Estimated by a model fitted to DFT

| Formula | Functional | Remark | Work of separation [J/m²] |
|---|---|---|---|
| V3B2 (201) (P4/mbm) on a LaInO3 (001) (Pnma) substrate | estimated r²SCAN+rVV10 | this method failed a lab check: work of separation | 3.3 |
| TaAs2 (20-1) (C2/m) on a Nb4O5 (101) (P4_2/nmc) substrate | estimated r²SCAN+rVV10 | - | 1.8 |